These notes report only estimates from a machine-learned model of what the named methods would give, not calculations or measurements. Some random noise has been added.

Checked the estimated HSE06 pair binding energy (neutral charge states, negative if unbound) for SiGe, ordered as zinc blende (the real alloy is random) containing Ta substituting for Si and substitutional Be on the Si site as nearest neighbours and got about 1.3 eV.
Applied to W(110) deposited over 1/3 ML of Cl on LaPO4(010) (monazite structure) (remark: this method failed a lab check: a work of adhesion's change between two substrates), estimated r2SCAN+rVV10 gives the impurity-modified work of separation as 0.34 J/m².
In the estimated r2SCAN description of the V3Si/Si(110) heterointerface hosting Ta at an interstitial site (remark: an idealized interface), the segregation energy (final minus initial energy as the dopant leaves the semiconductor interior for the best interface site) is about -2.32 eV.
If estimated r2SCAN is used for Sc on Si(001) with B on the Si sublattice at the interface (remark: an idealized interface), the resulting segregation energy (negative when the best interface site is more stable than a site inside the semiconductor) is -0.88 eV.
Based on estimated HSE06, the neutral binding energy (referenced to the two isolated neutral defects, positive if pairing is favoured) for the 1NN complex of Fe at a site normally held by Hf with Au at an interstitial site in monoclinic HfO2 is estimated at about 2.5 eV.
Estimated neutral binding energy (referenced to the two isolated neutral defects, positive if pairing is favoured) for ZrO2 (P21/c) containing Pt at an interstitial site and the Bi-on-Zr substitution as nearest neighbours (estimated HSE06): about 1.2 eV.
For the S interstitial at the interface of LaCu2 (relaxed from COD 1524225) on Ge(110) (remark: an idealized interface), the segregation energy per dopant atom at the estimated r2SCAN level of theory is about -3.8 eV.
